NdNi9Si2 (I41/amd)
functional: ML-r²SCAN
density of states at the Fermi energy: 0.575 per eV per atom

EuAg₄In₈ (I4/mmm, no. 139)
functional: ML-r²SCAN
density of states at the Fermi energy: 0.323 per eV per atom

Ce₇Al₃In₄Au₁₂ (C2/m, no. 12)
functional: ML-r²SCAN
density of states at the Fermi energy: 0.659 per eV per atom

NiZn₂Al (Cmcm, no. 63)
functional: ML-r²SCAN
density of states at the Fermi energy: 0.254 per eV per atom

Cr₂Ru₂N (R-3m, no. 166)
functional: ML-r²SCAN
density of states at the Fermi energy: 0.623 per eV per atom

Ca4Pt3Au (P4/mmm)
functional: ML-r²SCAN
density of states at the Fermi energy: 0.230 per eV per atom

Y₅Cu₅Pt₁₂Au₁₈ (Pmm2, no. 25)
functional: ML-r²SCAN
density of states at the Fermi energy: 0.313 per eV per atom

Ce2Na2F7 (Cmmm)
functional: ML-r²SCAN+rVV10
density of states at the Fermi energy: 0.668 per eV per atom

Pd₄Ga₂Al (P-1, no. 2)
functional: ML-r²SCAN
density of states at the Fermi energy: 0.293 per eV per atom

Ba₃Al₁₃Ga₄Pd (I4₁/amd, no. 141)
functional: ML-r²SCAN
density of states at the Fermi energy: 0.299 per eV per atom

La₆CuGa₅ (Cmmm, no. 65)
functional: ML-r²SCAN
density of states at the Fermi energy: 0.83 per eV per atom

Pr₂Hf₈Ta₇Ti₄ (P-1, no. 2)
functional: ML-r²SCAN
density of states at the Fermi energy: 1.21 per eV per atom

LaMg₂Sb (Cmcm, no. 63)
functional: ML-r²SCAN
density of states at the Fermi energy: 0.381 per eV per atom

Ti₈NbSb₂ (C2/m, no. 12)
functional: ML-r²SCAN
density of states at the Fermi energy: 0.670 per eV per atom

Ba₃Au₈Pt (Amm2, no. 38)
functional: ML-r²SCAN
density of states at the Fermi energy: 0.282 per eV per atom

Zr3Co3Zn (Cmcm)
functional: ML-r²SCAN
density of states at the Fermi energy: 0.653 per eV per atom

KHf3Fe10B4Sb2 (P4mm)
functional: ML-r²SCAN
density of states at the Fermi energy: 0.438 per eV per atom

Nb₄Co₃Ir₃OsPt (P6₃/mmc, no. 194)
functional: ML-r²SCAN
density of states at the Fermi energy: 0.581 per eV per atom

Mg₃Fe₄Ge₂Si₂ (Immm, no. 71)
functional: ML-r²SCAN
density of states at the Fermi energy: 0.393 per eV per atom

Sc2Ir3CuGe4 (P-4m2)
functional: ML-r²SCAN
density of states at the Fermi energy: 0.479 per eV per atom

SrInAl₉ (Cmmm, no. 65)
functional: ML-r²SCAN
density of states at the Fermi energy: 0.398 per eV per atom

HfNi8 (I4/mmm)
functional: ML-r²SCAN
density of states at the Fermi energy: 0.96 per eV per atom

Al₂Si₃Mo (P4₃32, no. 212)
functional: ML-r²SCAN
density of states at the Fermi energy: 0.239 per eV per atom

Y₄Ge₃Si (Fddd, no. 70)
functional: ML-r²SCAN
density of states at the Fermi energy: 0.410 per eV per atom

Hf₆MoCo (I4/mmm, no. 139)
functional: ML-r²SCAN
density of states at the Fermi energy: 0.87 per eV per atom

BaCaZr₂Ag₁₂Ge₄ (P4/mmm, no. 123)
functional: ML-r²SCAN
density of states at the Fermi energy: 0.330 per eV per atom

Nd₃Rh₃Ga₈ (Immm, no. 71)
functional: ML-r²SCAN
density of states at the Fermi energy: 0.544 per eV per atom

Ba₂YMnTe₅ (Cmc2₁, no. 36)
functional: ML-r²SCAN+rVV10
density of states at the Fermi energy: 0.289 per eV per atom

Ta₃Nb₃Ru₂ (Immm, no. 71)
functional: ML-r²SCAN
density of states at the Fermi energy: 0.440 per eV per atom

Sr₂PdAs₃ (Fmmm, no. 69)
functional: ML-r²SCAN+rVV10
density of states at the Fermi energy: 0.374 per eV per atom

Mg6InSb4AsN4 (P1)
functional: ML-r²SCAN
density of states at the Fermi energy: 0.086 per eV per atom

Sc₂PdGe (Fm-3m, no. 225)
functional: ML-r²SCAN
density of states at the Fermi energy: 0.509 per eV per atom